# Surrogate-model predictions

ML-DD-RSH-CAM run on magnesium orthotellurate [No. 148], N on the Te site (NTe) (remark: further charges may be stable) finished: charge-state transition level (1-/0) referenced to the VBM = 3.51 eV